These calculated values have been blurred a little, so none is exact

- litharge-type SnO, interstitially diffusing Ar in charge state 0: approximate r2SCAN (remark: The lowest form's or the saddle's largest moves, in the smaller cell and then in HSE06, add up to over 0.8 Å, so HSE06's value is less sure) migration barrier (within the (0 0 1) plane) 0.53 eV
- ZrSiO4 (I41/amd), +1 state of Ag on interstitial sites, zircon-type: approximate r2SCAN long-range migration barrier (along [0 0 1]) 0.48 eV
- LiTaO3, interstitial Au atom carrying total charge +1, rhombohedral: approximate r2SCAN (remark: The r2SCAN search in 80 sites also met a path whose top is at only about 1.3 eV) long-range migration barrier (within the (0 0 1) plane) 1.57 eV
- garnet Y3Al5O12, interstitial Ta atom carrying total charge +5: approximate HSE06 (remark: In r2SCAN a form with the displaced host atom further from the guest, or the host further rearranged, lies up to 0.5 eV below the lowest compact form) migration barrier (in all three dimensions) 1.99 eV
- SiC (P63mc), diffusing Cl interstitials [-1], 4H: approximate r2SCAN diffusion barrier (within the (0 0 1) plane) 1.08 eV